Estimated by a model fitted to DFT

* ordered Hf0.5Zr0.5O2 (Pc), nearest-neighbor N_O–C_Hf pair, ordered alloy phase: surrogate DFT-HSE06 (remark: shallow levels aren't counted) transition level above valence band (+3/-1) 2.3 eV
* Si-I, nearest-neighbor Mn_i–Sn_Si pair: surrogate DFT-HSE06 binding energy (positive if they attract) (Fermi level at mid-gap) 0.17 eV